Li3YMn3FeNi2Ge4 (No. 164) was studied in ML-r²SCAN, where its resistivity ρ at 300 K equals 52 μΩ-cm.
Within ML-r²SCAN, the (110) surface of La4CuP4O (P2/m) is found to have a γ_surf of 0.82 J/m^2.